Neural-network predictions for possibly hypothetical materials:

Crystal & Space group & Case & Method & Remark & Result \\
\hline
AlSb/In0.125Al0.875Sb on InP(001) & - & - & ML-HSE06 + SOC & this method failed a lab check & valence band discontinuity ΔE$_v$ (positive if higher in AlSb) -0.1 eV \\
non-crystalline Zn$_{29}$Mg$_{15.9}$Si$_{3.4}$O$_{51.7}$ & - & - & ML-r2SCAN+rVV10 & a learned potential made the glass & modulus of elasticity in tension 98 GPa \\
amorphous Zr52Ti32Bi16 oxide & - & - & ML-r2SCAN+rVV10 & a learned potential made the glass & formation energy per atom -3.2 eV per atom \\
non-crystalline La$_{14.8}$Zr$_{11}$Ta$_{8.6}$O$_{65.6}$ & - & - & ML-r2SCAN+rVV10 & a learned potential made the glass & density ρ 6.6 g/cm³ \\
Hf$_3$Si$_2$/β-Ga$_2$O$_3$ (001) stack & - & - & ML-DFT-r2SCAN & - & interfacial energy σ -2.1 J m⁻² \\
hexagonal CsLuS$_2$ & P6$_3$/mmc & - & ML-DFT-HSE06 & - & estimated band-gap energy 3.1 eV \\
non-crystalline La$_{16.8}$Ta$_{9.8}$Zr$_{5.3}$Al$_{3.2}$O$_{65}$ & - & - & ML-r2SCAN+rVV10 & a learned potential made the glass & density ρ 6.6 g/cm³ \\
tetragonal Ba$_2$Pd$_3$PtAs$_4$ (1 1 2) & P$\bar{4}$m2 & - & ML-DFT-PBEsol & - & E$_{vac}$ − E$_F$ 3.7 eV \\
Im-3m Cr(111) on P-3m1 Sm2O2S(0001) & - & - & ML-r2SCAN+rVV10 with HSE06 band edges & this method failed a lab check; 4f levels left out & barrier height Φ$_{Bn}$ 0.9 eV \\
tetragonal ScMg$_4$Zr$_2$ (1 1 0) & I4/mmm & - & ML-RPBE & - & ΔE_N (RPBE) -2.2 eV \\
rhombohedral arsenic(III) telluride & R$\bar{3}$m & F at an interstitial site & an ML model of the study of a defect (r2SCAN+rVV10, against HSE06's band edges) & further charges may be stable & defect formation energy at mid-gap under the most favorable growth conditions 0.9 eV \\
Sc$_5$Si$_3$/InAlP$_2$ (001) stack & - & - & ML-r2SCAN with HSE06 band edges & this method failed a lab check & barrier height Φ$_{Bn}$ 0.9 eV \\
tetragonal RhCoPt$_2$ & P4/mmm & - & ML-DFT-PBEsol & - & electrical resistivity at 300 K 6 μΩ cm \\
Rb6NiGe2O8 & P-1 & - & ML-r2SCAN+U & - & estimated band-gap energy 2.8 eV \\
CdAl2Br8 & Pc & - & ML-DFT-r2SCAN & - & ion-clamped dielectric constant (r²SCAN) 3.1 \\
orthorhombic Na$_4$(AsO$_4$)(OH) & Pnma & - & ML-r2SCANh & - & static dielectric constant 7 \\
tetragonal lanthanum arsenate & I4$_1$/acd & - & ML-DFT-r2SCAN & - & static dielectric constant 11 \\
non-crystalline Si$_{21.6}$Sr$_{13.2}$Al$_{7.6}$O$_{36.8}$N$_{20.7}$ & - & - & ML-r2SCAN+rVV10 & a learned potential made the glass & density ρ 3.4 g/cm³ \\
hexagonal Mn$_2$SO & P6$_3$/mmc & - & ML-r2SCAN and r2SCAN+rVV10 & - & static dielectric constant 19 \\
orthorhombic Sc$_4$Co$_4$SiO$_{14}$ & Pmc2$_1$ & - & ML-DFT-r2SCAN & - & effective mass (holes) 11 m0 \\
orthorhombic AgIn$_3$Sn$_2$ & Cmmm & - & ML-DFT-r2SCAN & - & E$_{form}$ 0.1 eV per atom \\
NdGa$_2$ (0001) on BaAgP (10$\bar{1}$0) & - & - & ML-r2SCAN+rVV10 with HSE06 band edges & this method failed a lab check; 4f levels left out & barrier height Φ$_{Bn}$ 0.5 eV \\
cubic Ba$_2$PbSbO$_6$ & Fm$\bar{3}$m & - & ML-r2SCAN+rVV10 & - & shear modulus G 71 GPa \\
MgGa2GeN4 & Pc & (010) surface & ML-RPBE & - & ΔE_H (RPBE) -0.4 eV \\